Rough figures, taken from calculations and perturbed at random

Formula; Space group; System; Method; Remark; Result
monoclinic HfO2; -; S_O substitutional defect as a nearest neighbour of Lu substituting for Hf; approximate HSE06; "Lu_Hf–S_O(+7) may not be converged; the host may rearrange around Lu_Hf–S_O(+5); Lu_Hf–S_O(+5) may not be converged; a level of Lu_Hf–S_O may be missing"; +7/+5 level, VBM-referenced 0.56 eV
α-Al2O3; -; C on Al's site next to Ge on Al's site; approximate HSE06; "C_Al–Ge_Al(-2) has rearranged away from the named sites; the host may rearrange around C_Al–Ge_Al(-2)"; transition level above valence band (0/-2) 5.07 eV
monoclinic ZrO2; -; La at a site normally held by Zr immediately neighbouring substitutional Sc on the Zr site; approximate HSE06; "the host may rearrange around La_Zr–Sc_Zr(+1); a lower state of La_Zr–Sc_Zr(+1) may be missing; the host may rearrange around La_Zr–Sc_Zr(0)"; transition level above valence band (+1/0) 1.26 eV
wurtzite GaN; -; C on the N sublattice in the first coordination shell of substitutional Ca on the Ga site; approximate HSE06; C_N–Ca_Ga(+4) may not be converged; E(+4/+2) − E_VBM 0.46 eV
4H-SiC; -; N_C-V_Si complex; approximate HSE06; N_C–v_Si can rearrange into a lower defect; location of ε(0/-1) above the valence band edge 0.81 eV
HfZrO4; Pc; vacancy of Hf next to a vacancy of O, an ordered alloy; approximate HSE06; "the host may rearrange around v_Hf–v_O(+1); the host may rearrange around v_Hf–v_O(0)"; ε(+1/0) above the valence band maximum 1.21 eV